formula	symmetry	case	functional	remark	transition level ε(0/−) measured from the VBM [eV]
CsAlZrO4	Pna2_1	cesium-site vacancy (V(Cs))	ML-DD-RSH-CAM	further charges may be stable	2.39
Li2La6Si2Ag2S15	P63mc	Ag vacancy	ML-r²SCAN with HSE06 band edges	further charges may be stable	0.46
Zn2As2O7	C2/c	Ge on As's site	ML-HSE06	further charges may be stable	0.96
Ca2LaNbO6	Pc	magnesium incorporated on the lanthanum sublattice (Mg(La))	ML-r²SCAN with HSE06 band edges	further charges may be stable	1.09